Machine-learning estimates for materials that may not exist:

interface of SrHfO3 with KTaO3, pseudomorphic on Sr0.5Pb0.5SnO3(001) / an ML model of a dielectric-dependent hybrid+SOC (remark: this method failed a lab check) / electron barrier from the first layer into the second -2.35 eV
interface of β-Al0.5In0.5GaO3 with β-Al0.75Ga1.25O3, pseudomorphic on β-Al0.5In0.25Ga1.25O3(−201) / an ML model of a dielectric-dependent hybrid+SOC (remark: this method failed a lab check) / electron barrier from the first layer into the second 0.41 eV
β-AlGaO3/β-Al1.5In0.25Ga0.25O3 on β-Al1.5Ga0.5O3(010) / an ML model of a dielectric-dependent hybrid+SOC (remark: this method failed a lab check) / electron barrier from the first layer into the second -0.22 eV
interface of LaAl0.75Sc0.25O3 with SrHfO3, pseudomorphic on SmScO3(001) / an ML model of a dielectric-dependent hybrid+SOC (remark: this method failed a lab check) / electron barrier from the first layer into the second -0.08 eV
interface of Ba0.5Sr0.5Zr0.5Sn0.5O3 with Ba0.5Pb0.5Zr0.5Hf0.5O3, pseudomorphic on Ba0.5Pb0.5Zr0.5Hf0.5O3(001) / an ML model of a dielectric-dependent hybrid+SOC (remark: this method failed a lab check) / electron barrier from the first layer into the second -1.09 eV
β-Al1.5Ga0.5O3/β-AlIn0.25Ga0.75O3 on β-Al0.25Ga1.75O3(010) / an ML model of a dielectric-dependent hybrid+SOC (remark: this method failed a lab check) / electron barrier from the first layer into the second -0.90 eV
interface of BaSnO3 with Ca0.5Pb0.5TiO3, pseudomorphic on Na0.5Ag0.5NbO3(001) / an ML model of a dielectric-dependent hybrid+SOC (remark: this method failed a lab check) / electron barrier from the first layer into the second 0.55 eV
interface of β-Bi0.75Fe0.5Sc0.75O3 with β-Al0.5In0.5GaO3, pseudomorphic on β-Al1.25In0.25Ga0.5O3(001) / an ML model of a dielectric-dependent hybrid+SOC (remark: this method failed a lab check) / electron barrier from the first layer into the second 0.16 eV
interface of β-Al0.25In0.25Ga1.5O3 with β-Al0.5In0.5GaO3, pseudomorphic on β-AlIn0.5Ga0.5O3(010) / an ML model of a dielectric-dependent hybrid+SOC (remark: this method failed a lab check) / electron barrier from the first layer into the second -0.06 eV
NaSbO3/Ba0.5Ca0.5TiO3 on LSAT(001) / an ML model of a dielectric-dependent hybrid+SOC (remark: this method failed a lab check) / electron barrier from the first layer into the second 0.94 eV
interface of LaScO3 with KTaO3, pseudomorphic on CaZr0.5Sn0.5O3(001) / an ML model of a dielectric-dependent hybrid+SOC (remark: this method failed a lab check) / electron barrier from the first layer into the second -2.57 eV
interface of LaGaO3 with KNb0.5Sb0.5O3, pseudomorphic on LSAT(001) / an ML model of a dielectric-dependent hybrid+SOC (remark: this method failed a lab check) / electron barrier from the first layer into the second -1.17 eV